Estimates, from a fitted model

Columns: ML-estimated formation enthalpy [eV per atom]; ML-estimated Debye temperature Θ_D [K]
BiTeF is -1.13 151
Cu2Eu3 is -0.18 151
dizirconium carbide is -0.82 397
RbF0.9Br0.1 is -2.79 215
ScN2 is -1.16 719
Sn3TiO5 is -2.04 303
Ir6Fe23 is -0.06 358
Ru5O2 is -0.31 358
Gd2Cd3O6 is -2.41 325
Ba4Nb2S9 is -1.82 218
Sn2Cs3Cl7 is -1.69 150
NbTlCl4O4 is -1.35 172
C2NBr3S2 (P212121) is 0.16 142
PbGa2K6O7 is -1.80 270
RuErBr6 is -1.25 134
CoTi3 is -0.23 364
Rh3Li is -0.11 398
iron(III) selenide is -0.35 214
Li2MgPtBr6 is -1.34 170
Cl9Fe2Tb is -1.54 186
Cr2SrCs3F13 is -3.15 208
Zn3Ta7O19 is -2.82 416
TiCu3 is -0.08 354
Ba9Li3Ga4As9P2 is -1.06 249
Ca0.99Cr0.01F2.01 is -4.22 517
LaRbCs2Cl6 is -2.45 147
ZrTi2 is -0.04 305
CaFe10Mo2 is 0.03 390
Al3Gd is -0.45 358
Ru3In7 (Im-3m) is -0.16 271
Cd0.7Cu0.3O is -1.14 326
Ag4Fe4P2SeO12 is -1.51 324